All results below come from a machine-learned surrogate that estimates what the named method would give; none is a calculation or measurement. Some random noise has been added.

In the ML-estimated DFT-r2SCAN description of Ga on a host lattice site at the buried interface of Ti5Sn3 (relaxed from COD 1541129)-covered Si (111) (remark: an idealized interface), the best-site segregation energy is -0.97 eV.
ML-estimated r2SCAN+rVV10 work of separation after relaxation for the Cu (111)/IrO2 (101) stack with N at 0.44 monolayer coverage between the layers (remark: this method has passed no lab check, and failed one on pairs that react): 1.27 J/m2.
Turning to Ag (111) bonded to Pd2Si (10-11) with Zr at a coverage of 0.17 ML in between (remark: this method has passed no lab check, and failed one on pairs that react), the ML-estimated r2SCAN+rVV10 relaxed separation energy per unit area amounts to 2.3 J/m2.
Result for N occupying one Si site located at the Si (110)/Ta5B6 boundary (remark: an idealized interface), ML-estimated DFT-r2SCAN level, segregation energy (energy change on moving the dopant from inside the semiconductor to its most stable interface site): about -2.20 eV.
